cesium mercury antimonide (Cs4HgSb2) in No. 166
functional: ML-r2SCAN+rVV10
predicted band gap: 1.07 eV

junction between Ga0.1875In0.8125As and Al0.125In0.875P (substrate: In0.5625Al0.0625Ga0.375As(001))
functional: ML-HSE06 + SOC
remark: this method failed a lab check
conduction band offset of In0.875Al0.125P with respect to In0.8125Ga0.1875As: 0.61 eV

CsGe3NO9 in No. 188
functional: ML-r2SCAN
formation energy: -1.43 eV per atom

NaAs3(N3)N3 in Pmn21
functional: ML-HSE06, on the structure from r2SCAN
ε_∞ (HSE06): 4.25